Machine-learning estimates, not calculations

polar orthorhombic HfO2, complex of substitutional Si on the Hf sublattice and W replacing a Hf atom; ML-predicted HSE06; equilibrium binding energy at mid-gap: 0.7 eV
monoclinic ZrO2, Hf at a site normally held by Zr adjacent to Lu on the Zr sublattice; ML-estimated HSE06; binding energy (positive if they attract) (Fermi level at mid-gap): 0 eV
α-quartz SiO2, nearest-neighbour configuration of a single H interstitial and interstitial Fe; estimated HSE06; binding energy (positive if they attract) (Fe_i(+1) + H_i(+1) → Fe_i–H_i(+2)): -1.15 eV